ML estimates

Formula, Method, Remark, Young's modulus [GPa]
"amorphous tantalum silicon niobium oxide (Si/(Ta+Si+Nb) = 0.13, Nb/(Ta+Si+Nb) = 0.1)", ML-r2SCAN+rVV10, a learned potential made the glass, 85
"amorphous tantalum aluminum silicon oxide (Al/(Ta+Al+Si) = 0.11, Si/(Ta+Al+Si) = 0.09)", ML-r2SCAN+rVV10, a learned potential made the glass, 88
"amorphous Ge–As–Se (18 at.% Ge, 42 at.% As and 40 at.% Se)", ML-r2SCAN+rVV10, a learned potential made the glass, 21
"amorphous zinc gallium tin oxide (Ga/(Zn+Ga+Sn) = 0.36, Sn/(Zn+Ga+Sn) = 0.14)", ML-r2SCAN+rVV10, a learned potential made the glass, 106
"amorphous lanthanum tin tungsten oxide (Sn/(La+Sn+W) = 0.32, W/(La+Sn+W) = 0.16)", ML-r2SCAN+rVV10, a learned potential made the glass, 83
"amorphous tantalum titanium calcium oxide (Ti/(Ta+Ti+Ca) = 0.26, Ca/(Ta+Ti+Ca) = 0.21)", ML-r2SCAN+rVV10, a learned potential made the glass, 92
amorphous Pb38Zr28Hf22Ti12 oxide, ML-r2SCAN+rVV10, a learned potential made the glass, 72
amorphous W42Ta20Mo25Co13, ML-DFT (r2SCAN), a learned potential made the glass; the modulus is about 15% above a fully relaxed glass's, 186
amorphous Al39Mg31Ti30 oxide, ML-r2SCAN+rVV10, a learned potential made the glass, 129
amorphous Hf64Ni20Si16 oxide, ML-r2SCAN+rVV10, a learned potential made the glass, 128
"amorphous Nb–Ni–Si (47 at.% Nb, 36 at.% Ni and 17 at.% Si)", ML-DFT (r2SCAN), a learned potential made the glass; the modulus is about 15% above a fully relaxed glass's, 154
amorphous Ta52Fe23Ti25, ML-DFT (r2SCAN), a learned potential made the glass; the modulus is about 15% above a fully relaxed glass's, 118
"amorphous Hf–Ni–Al (41 at.% Hf, 40 at.% Ni and 19 at.% Al)", ML-DFT (r2SCAN), a learned potential made the glass; the modulus is about 15% above a fully relaxed glass's, 111
amorphous La79Al18P3 oxide, ML-r2SCAN+rVV10, a learned potential made the glass, 82
"amorphous yttrium silicon zirconium oxide (Si/(Y+Si+Zr) = 0.41, Zr/(Y+Si+Zr) = 0.05)", ML-r2SCAN+rVV10, a learned potential made the glass, 100
amorphous Zn50Au36La14 oxide, ML-r2SCAN+rVV10, a learned potential made the glass, 69
"amorphous Al–As–P–S (21 at.% Al, 17 at.% As, 13 at.% P and 49 at.% S)", ML-r2SCAN+rVV10, a learned potential made the glass, 33
"amorphous Fe–Zr–B–P (68 at.% Fe, 6 at.% Zr, 16 at.% B and 10 at.% P)", ML-DFT (r2SCAN), a learned potential made the glass; the modulus is about 15% above a fully relaxed glass's, 159
"amorphous Zr–Ni–P (49 at.% Zr, 36 at.% Ni and 15 at.% P)", ML-DFT (r2SCAN), a learned potential made the glass; the modulus is about 15% above a fully relaxed glass's, 110
"amorphous Sb–Te–Se (22 at.% Sb, 8 at.% Te and 70 at.% Se)", ML-r2SCAN+rVV10, a learned potential made the glass, 18
amorphous Si46H48Ta6 at 2.156 g/cm³, ML-r2SCAN+rVV10, a learned potential made the glass, 85
amorphous Ag48Zn30Ga22 oxide, ML-r2SCAN+rVV10, a learned potential made the glass, 73
amorphous Ge86B14 oxide, ML-r2SCAN+rVV10, a learned potential made the glass, 41
"amorphous magnesium titanium aluminum oxide (Ti/(Mg+Ti+Al) = 0.25, Al/(Mg+Ti+Al) = 0.24)", ML-r2SCAN+rVV10, a learned potential made the glass, 127
"amorphous tungsten tantalum niobium lead oxide (Ta/(W+Ta+Nb+Pb) = 0.33, Nb/(W+Ta+Nb+Pb) = 0.21, Pb/(W+Ta+Nb+Pb) = 0.03)", ML-r2SCAN+rVV10, a learned potential made the glass, 49
"amorphous zinc tin gallium oxide (Sn/(Zn+Sn+Ga) = 0.26, Ga/(Zn+Sn+Ga) = 0.16)", ML-r2SCAN+rVV10, a learned potential made the glass, 109
amorphous Ni49Pt30Si21, ML-DFT (r2SCAN), a learned potential made the glass; the modulus is about 15% above a fully relaxed glass's, 117
"amorphous SiAlON (27.5 at.% Si, 11.2 at.% Al, 39.8 at.% O and 21.4 at.% N)", ML-r2SCAN+rVV10, a learned potential made the glass, 145
amorphous Si61Zn34Co5 oxynitride with 26% N, ML-r2SCAN+rVV10, a learned potential made the glass, 103
"amorphous silicon tin gallium oxide (Sn/(Si+Sn+Ga) = 0.36, Ga/(Si+Sn+Ga) = 0.24)", ML-r2SCAN+rVV10, a learned potential made the glass, 86
amorphous Fe85B8C7, ML-DFT (r2SCAN), a learned potential made the glass; the modulus is about 15% above a fully relaxed glass's, 161
"amorphous aluminum hafnium silicon oxide (Hf/(Al+Hf+Si) = 0.32, Si/(Al+Hf+Si) = 0.21)", ML-r2SCAN+rVV10, a learned potential made the glass, 128